# Neural-network predictions for possibly hypothetical materials

With ML-r2SCAN meta-GGA, we obtain for HfTiCoIr (F-43m) a K_0 of 191 GPa. With ML-r2SCAN meta-GGA, we obtain for ThGaCu2B (P2/m) a K_0 of 129 GPa.